Estimates, from a fitted model

Columns: ML-estimated static permittivity; ML-estimated Debye temperature [K]; ML-estimated melting point [K]; ML-estimated dielectric constant ε_∞; ML-estimated enthalpy of formation from the elements [eV/atom]
Sr2LaCu2AlO7: 18.9 445 1800 5.0 -2.63
YbH$_4$I$_{2.98}$Br$_{0.02}$O$_{11}$: 8.9 263 720 3.33 -1.06
BiTiTaO$_6$ (Pnma): 109 397 1600 5.7 -2.64
P2S3: 7.4 226 580 5.7 -0.25
Sr4Mg2Ge4TeO13: 8.7 372 1600 3.05 -2.60
Ba3GaTa3O12: 24.8 361 1800 4.09 -3.17
La$_2$NiMnS$_6$: 22.2 292 1400 9.7 -1.60
Sr$_2$O$_3$: 12.1 387 1700 3.28 -2.53
Sr$_4$ZnSn$_2$Ge$_2$O$_{13}$: 16.0 469 1800 3.60 -2.55
Mg$_3$V$_2$Bi$_4$O$_{14}$ (P-1): 17.8 315 1300 4.30 -2.12
Tl3GeS3: 25.4 131 700 8.3 -0.43
Zn0.9Mg0.1Se (Fm-3m): 13.2 266 1500 6.6 -0.88
As$_3$Co$_2$Ag$_3$O$_{12}$: 9.6 323 1100 3.98 -1.19
Si0.95Se0.92S0.08: 10.2 244 990 7.6 -0.40
Sr$_3$NdP$_3$S$_{12}$: 10.1 270 1200 4.82 -1.39
MgNiF$_4$: 4.93 530 1500 2.00 -3.02